Estimates, from a fitted model

# ML-estimated electronic dielectric constant; ML-estimated thermal conductivity [W m⁻¹ K⁻¹]; ML-estimated volume per atom [Å³]; ML-estimated incompressibility [GPa]
Ho2CdH2O5: 3.68 2.32 11.46 114
DyInO3: 3.80 9.1 13.99 165
Al0.4In0.6N: 5.3 20.4 13.14 159
Mn0.8835Al0.0465O (Fm-3m): 4.60 5.7 11.04 152
Tl2HgGe3S8: 6.1 0.59 24.8 25.7
TlFe2Cl5: 3.56 0.92 24.4 22.3
Al0.64In0.13B0.23Li0.05N0.95: 4.39 7.0 10.42 184
RhBe2F7 (P21/c): 2.24 4.07 11.72 33.0
CaV2CdO7: 3.93 2.27 13.59 79
LiTiNbO5 (Pnma): 4.61 2.51 11.95 108
Cd0.96Zn0.04As2: 11.2 1.90 25.1 45.0
V4SiS8: 11.3 2.15 17.25 85
Ag4Sb7S12: 9.9 0.57 23.6 27.2
PdBr: 7.5 8.1 22.7 32.1
RbBr0.3F0.7 (Fm-3m): 2.14 1.33 27.6 23.4
TlO3 (Pnma): 5.3 2.67 13.18 76
Mg0.95Fe0.05O: 3.04 15.0 9.42 166
PrBAs2: 12.4 5.9 19.70 93
K4AsSnAuO8: 3.06 1.26 16.27 49.7
PbBr4: 4.84 0.55 36.1 11.3
KV2S5: 6.6 1.57 22.0 23.8
Sr3In2O5Cl2: 3.59 2.56 17.02 85
LiPrO2: 4.07 2.38 12.90 109
TmBiO3 (Pnma): 5.2 1.39 14.70 101
K2SnHgO4 (P31): 3.39 2.07 17.15 54
Fe2Te3PbO12: 4.87 3.10 12.90 98
NaTlF2: 2.90 1.04 17.35 33.2
C0.3N0.7: 3.09 8.8 12.53 12.0
K9Eu3Ge3Sb2S20: 4.47 0.93 26.8 25.7
Nd0.3VBi0.7O4 (I41/amd): 4.96 2.02 14.34 96
K2HgGeSe4: 5.6 0.62 27.6 21.4
Zn3Sn3W2F24: 2.51 1.03 14.86 29.7